These calculated values have been blurred a little, so none is exact

1. Al2O3 (R-3c), interstitial nitrogen diffusion, corundum, charge +3: approximate r2SCAN (remark: r2SCAN's barrier changed by +0.36 eV from the smaller supercell to the larger, so it may not be converged in the cell's size) migration barrier (in all three dimensions) 3.3 eV
2. ZrSiO4, Ni_int(0), zircon-type: approximate r2SCAN migration barrier (along [0 0 1]) 0.57 eV
3. Rh (Fm-3m), Cu_Rh with a neighbouring V_Rh, fcc: approximate r2SCAN long-range migration barrier (in all three dimensions) 1.74 eV
4. bixbyite Y2O3, nearest-neighbour configuration of the Ge_Y substitutional defect and the Si_Y substitutional defect: approximate HSE06 distance of the +2/0 level below the conduction band 1.83 eV
5. bixbyite In2O3, C replacing an O atom paired with Sn on the In site: approximate HSE06 fixed-charge binding energy (q = +2) -0.43 eV
6. fluorite CaF2, substitutional Na on the Ca site as a nearest neighbour of O at a site normally held by F: approximate HSE06 (remark: the host may rearrange around O_F(+2)) binding energy (Fermi level at the host's own trapped hole's level) 0.98 eV
7. 4H-SiC, 1NN complex of Mg on the Si sublattice with the Cl-on-C substitution: approximate HSE06 fixed-charge binding energy for Cl_C(+3) + Mg_Si(-2) → Cl_C–Mg_Si(+1) 3.1 eV
8. HfZrO4 (Pc), La_Zr-W_Hf complex, an ordered alloy: approximate HSE06 (remark: some electrons of La_Zr–W_Hf(-4) may be the host's own) E(-3/-4) − E_VBM 5.35 eV